Surrogate-model predictions for materials that may not exist

Mn₂Th₅GeC₅ in P4/mmm by ML-DFT (PBEsol) -> compression modulus 141 GPa